## amorphous Sb34Ge16Si16Te34
ML-r²SCAN+rVV10 results
remark: a learned potential made the glass
density: 5.3 g/cm^3

## TiZrTh₃P₅ (#8)
ML-DFT (PBEsol) results
predicted Eg: 0.0 eV

## OsSr₃LiO₆ (#15)
ML-DFT (r2SCAN) results
hole effective mass mp*: 8 mₑ

## Pt₂PdSrSe₂ (#164)
ML-hybrid DFT (HSE06) results
predicted Eg: 0.0 eV

## ZrAlCrSi₉Ru₇ (#105)
ML-DFT (r2SCAN) results
predicted Eg: 0.0 eV

## scheelite-structured LiYF₄(101) with an Ag(111) overlayer
ML-r²SCAN+rVV10 with HSE06 band edges results
barrier height ΦBn: 4.2 eV

## NiAgSbO5F2 (C2/c), at 300 K
ML-DFT (r2SCAN) results
lattice thermal conductivity κl in the absence of isotopic disorder: 5 W/m·K

## HfSr₂Te₄ (#55)
ML-r²SCAN+rVV10 results
hole effective mass mp*: 0.5 mₑ

## I4₁/amd TiO₂(112) deposited on Pm-3m BaZrO₃(100)
ML-r²SCAN+rVV10 with HSE06 band edges results
valence band offset (film relative to the substrate): -0.8 eV

## In4S3 (Cmc21)
ML-DFT (r2SCAN) results
predicted Eg: 0.7 eV

## AlBiGeO₆ (#102)
ML-r²SCAN+U results
remark: without LO-TO splitting
top zone-centre optical mode: 791 cm⁻¹

## stannic oxide (#60), substitutional La impurity at the Sn site
ML-r²SCAN with HSE06 band edges results
remark: further charges may be stable
ε(0/1-) − Ev: 1.2 eV

## In₀.₂₅Al₀.₇₅As₀.₇₅P₀.₂₅–In₀.₀₆₂₅Al₀.₉₃₇₅As₀.₆₂₅P₀.₃₇₅ heterointerface on a (001) GaAs substrate
ML-HSE06 + spin-orbit coupling results
remark: this method failed a lab check
valence band offset (first layer relative to the second layer): 0.2 eV

## OsNbZr(001) (#129)
ML-DFT (r2SCAN) results
surface formation energy: 2.0 J m-2

## Sc(OH)3 (R-3), F on O's site
an ML model of the study of a defect (r²SCAN+rVV10, against HSE06's band edges, with one trapped carrier's self-interaction removed) results
remark: further charges may be stable
defect formation energy at mid-gap under the most favorable growth conditions: 0.8 eV

## ZnSi₂ (#139)
ML-r²SCAN, quasi-harmonic to first order results
r²SCAN orientation-averaged coefficient of linear thermal expansion at 300 K: 16 ×10⁻⁶ K⁻¹

## Al₃Ca₄Na₃GeSe₁₁ (#1)
ML-DFT (r2SCAN) results
formation energy per atom: -1.5 eV/atom

## PdHf₂Si₂(120) (#12)
ML-DFT (r2SCAN) results
workfunction: 4.1 eV

## Sr₆GeB₃H₃N₈ (#15)
ML-DFT (r2SCAN) results
modulus of elasticity in shear: 33 GPa

## Sb(0001) on SnO(001) (litharge structure)
ML-r²SCAN+rVV10 results
remark: this method failed a lab check
reversible work per unit area to separate the interface into two free surfaces: 0.3 J m-2

## In5Zn3 (Pbam), In and Zn on each other's sites, charge: 0
ML-DFT (r2SCAN) results
swap energy ΔE_swap for two nearby atoms: 0.1 eV

## lanthanum (#194), dilute Cu impurity
ML-DFT (r2SCAN) results
enthalpy of dissolution of the solute from its elemental form: 0.4 eV

## NaNbO₃–KTaO₃ heterointerface on a (001) K₀.₅Na₀.₅NbO₃ substrate
an ML model of a dielectric-dependent hybrid + spin-orbit coupling results
remark: this method failed a lab check
valence band offset (first layer relative to the second layer): 0.2 eV

## monolayer MoSi₂N₄ in contact with Nb(110)
ML-r²SCAN+rVV10 with HSE06 band edges results
remark: this method failed a lab check
barrier height ΦBn: 0.1 eV

## Ni₆CuZn (#221)
ML-r²SCAN, quasi-harmonic to first order results
r²SCAN orientation-averaged coefficient of linear thermal expansion at 300 K: 12 ×10⁻⁶ K⁻¹

## Ca7GeN6 (Pbcn), P on N's site
ML-hybrid DFT (HSE06) results
remark: further charges may be stable
ε(1+/0) − Ev: 0.6 eV

## Ni₂Ca₂O₂SeS (#156), O monovacancy, growth conditions giving the lowest defect formation energy
ML-r²SCAN with HSE06 band edges results
remark: further charges may be stable
formation energy with the Fermi level at midgap: 1.7 eV

## Ga₂AuIr₈Ta₉Ge₇ (#156)
ML-DFT (r2SCAN) results
r2SCAN-BTE orientationally averaged lattice thermal conductivity at 300 K in the isotopically pure limit: 22 W/m·K

## Co₄YCa(100) (#216)
ML-DFT (r2SCAN) results
surface formation energy: 1.3 J m-2

## Nb2RhZn (I4/mmm)
ML-DFT (r2SCAN) results
ωp: 5.5 eV

## GaScGe (#63)
ML-DFT (r2SCAN) results
resistivity ρ at 300 K: 21 μΩ-cm

## C₈H₆BrNS₂ (#5)
ML-r²SCAN+rVV10 results
predicted Eg: 2.6 eV